# Learned estimates of DFT results for known or invented materials

Calculations on the Ia-3 Tm2O3(110)/Cmm2 V2MoO8(010) interface with ML-r²SCAN+rVV10 with HSE06 band edges (remark: 4f levels left out) yield a valence offset (film less substrate) of -0.1 eV.

Calculations on the I4_1/amd CaCrO4(100)/Pmn2_1 AgCu2PS4(010) interface with ML-r²SCAN+rVV10 with HSE06 band edges yield a valence offset (film less substrate) of -2.7 eV.

With ML-r²SCAN+rVV10 with HSE06 band edges, we obtain for the I4/mmm PbF4(001)/Pnma Sr2Si(001) interface a valence offset (film less substrate) of -3.5 eV.

Calculations on P212121 KAs(001) on Pnma Sb2Se3(100) with ML-r²SCAN+rVV10 with HSE06 band edges yield a valence offset (film less substrate) of 1.2 eV.

Calculations on the R-3c AlF3(10-14)/P4_2/nmc ZrO2(101) interface, fit 2 with ML-r²SCAN+rVV10 with HSE06 band edges yield a valence offset (film less substrate) of -3.2 eV.

With ML-r²SCAN+rVV10 with HSE06 band edges, we obtain for the Cmm2 V2MoO8(010)/P6_3mc AlN(11-20) interface a valence offset (film less substrate) of -0.2 eV.

With ML-r²SCAN+rVV10 with HSE06 band edges, we obtain for the F-43m LiZnP(110)/P-3m1 CaMg2As2(0001) interface a valence offset (film less substrate) of 0.1 eV.

With ML-r²SCAN+rVV10 with HSE06 band edges, we obtain for R-3c LaAlO3(01-12) on P21/c TaON(100) a valence offset (film less substrate) of 0.1 eV.

With ML-r²SCAN+rVV10 with HSE06 band edges, we obtain for the P2_1/m ZrSe3(001)/Cmce Ta3I7(001) interface a valence offset (film less substrate) of 0.0 eV.

With ML-r²SCAN+rVV10 with HSE06 band edges, we obtain for the Fm-3m KBr(100)/Fm-3m BaF2(111) interface a valence offset (film less substrate) of 2.5 eV.

With ML-r²SCAN+rVV10 with HSE06 band edges, we obtain for the P4_12_12 SiO2(100)/P-4m2 AlGaAs2(100) [zincblende (110)] interface, fit 4 a valence offset (film less substrate) of -3.4 eV.

Calculations on the Pnma PbBi2S4(001)/Pnma Sb2S3(100) interface with ML-r²SCAN+rVV10 with HSE06 band edges yield a valence offset (film less substrate) of -0.1 eV.

Calculations on the Fm-3m CaTe(100)/P2_1/c ZnAs2(010) interface with ML-r²SCAN+rVV10 with HSE06 band edges yield a valence offset (film less substrate) of -0.4 eV.

Calculations on the Fm-3m Ba2MgWO6(110)/P-4m2 InGaSb2(001) [zincblende (100)] interface with ML-r²SCAN+rVV10 with HSE06 band edges yield a valence offset (film less substrate) of -3.8 eV.

Calculations on the P4_2/nmc ZrO2(100)/Pnma GdGaO3(001) interface with ML-r²SCAN+rVV10 with HSE06 band edges (remark: 4f levels left out) yield a valence offset (film less substrate) of 0.0 eV.

Calculations on the F-43m AlP(100)/P4/nmm Ba2OTe(001) interface with ML-r²SCAN+rVV10 with HSE06 band edges yield a valence offset (film less substrate) of 0.1 eV.